Surrogate-model predictions:

TlAuSb (P4/mmm, #123) by ML-r2SCAN+rVV10 => predicted band gap 0.0 eV